Machine-learning estimates, not calculations

With ML-predicted r2SCAN+rVV10, we obtain for WSi2 (001) with a HfSi (110) overlayer a W_sep of 2.86 J/m^2.
Calculations on GdAlO3 (110) with a CuSe2 (001) overlayer with ML-predicted r2SCAN+rVV10 (remark: this method failed a lab check: work of separation) yield a W_sep of 0.76 J/m^2.
Calculations on Tm (0001) with a NbAs (101) overlayer with ML-predicted r2SCAN+rVV10 yield a W_sep of 3.78 J/m^2.
With ML-predicted r2SCAN+rVV10, we obtain for Xe (100) with a rock-salt NbN (100) overlayer (remark: this method failed a lab check: work of separation) a W_sep of 0.29 J/m^2.
Calculations on Fd-3m Si(111) on Pnma YF3(101) with ML-predicted r2SCAN+rVV10 yield a W_sep of 0.87 J/m^2.
With ML-predicted r2SCAN+rVV10, we obtain for Si (111) with a PrNbO4 (22-1) overlayer a W_sep of 1.73 J/m^2.
Calculations on PbTe (110) with a Nb3S4 (10-10) overlayer with ML-predicted r2SCAN+rVV10 (remark: this method failed a lab check: work of separation) yield a W_sep of 1.21 J/m^2.
Calculations on MoC (10-10) with a Tc (10-10) overlayer with ML-predicted r2SCAN+rVV10 yield a W_sep of 5.31 J/m^2.
With ML-predicted r2SCAN+rVV10, we obtain for Pd20Te7 (01-12) with a LaCd (100) overlayer a W_sep of 3.25 J/m^2.
Calculations on TiC (100) with a Nb6C5 (021) overlayer with ML-predicted r2SCAN+rVV10 yield a W_sep of 2.56 J/m^2.
Calculations on Sr3P4 (100) with an YP (100) overlayer with ML-predicted r2SCAN+rVV10 (remark: this method failed a lab check: work of separation) yield a W_sep of 1.16 J/m^2.
With ML-predicted r2SCAN+rVV10, we obtain for KSmS2 (10-14) with a VRh3 (100) overlayer (remark: this method failed a lab check: work of separation) a W_sep of 1.81 J/m^2.
Calculations on ZrNi3 (0001) with a Ni2In3 (01-11) overlayer with ML-predicted r2SCAN+rVV10 yield a W_sep of 2.82 J/m^2.
With ML-predicted r2SCAN+rVV10, we obtain for AgMg (110)/fluorite-type CdF2 (111) (remark: this method failed a lab check: a work of adhesion's change between two substrates) a W_sep of 1.51 J/m^2.
With ML-predicted r2SCAN+rVV10, we obtain for TaP (101) with a Ti8C5 (0001) overlayer a W_sep of 4.59 J/m^2.
With ML-predicted r2SCAN+rVV10, we obtain for CaGe2O5 (100) with a tetragonal MoO2 (100) overlayer (remark: this method failed a lab check: work of separation) a W_sep of 1.24 J/m^2.
Calculations on Li (110)/SrO-terminated cubic perovskite-type SrTiO3 (001) with ML-predicted r2SCAN+rVV10 (remark: this method failed a lab check: a work of adhesion's change between two substrates) yield a W_sep of 0.92 J/m^2.
With ML-predicted r2SCAN+rVV10, we obtain for FeP2 (010) with a PdCoO2 (01-15) overlayer (remark: this method failed a lab check: work of separation) a W_sep of 2.54 J/m^2.
With ML-predicted r2SCAN+rVV10, we obtain for AlP (100) with a PtSb (10-10) overlayer (remark: this method failed a lab check: work of separation) a W_sep of 1.53 J/m^2.
With ML-predicted r2SCAN+rVV10, we obtain for AgMg (110)/orthorhombic perovskite-type LaInO3 (100) (remark: this method failed a lab check: a work of adhesion's change between two substrates) a W_sep of 1.64 J/m^2.
With ML-predicted r2SCAN+rVV10, we obtain for WB (001) with a ZrSi (010) overlayer a W_sep of 3.69 J/m^2.
Calculations on CoAl (110)/Mg-terminated cubic perovskite-type KMgF3 (001) with ML-predicted r2SCAN+rVV10 (remark: this method failed a lab check: a work of adhesion's change between two substrates) yield a W_sep of 0.5 J/m^2.
Calculations on TaB (001) with a Cu (100) overlayer with ML-predicted r2SCAN+rVV10 yield a W_sep of 3.71 J/m^2.
Calculations on Co(0001) on Zr-ended CaZrO3(010) (orthorhombic perovskite structure) with ML-predicted r2SCAN+rVV10 (remark: this method failed a lab check: a work of adhesion's change between two substrates) yield a W_sep of 1.5 J/m^2.